1. LiNiNbO4 (P4122): ML-r2SCAN+U electron band mass 3.0 m₀
2. melt-quenched amorphous Ga₁₅Se₄₉Si₃₆: ML-r2SCAN+D3 (remark: a learned potential made the glass) estimated E_g (without band tails) 1.84 eV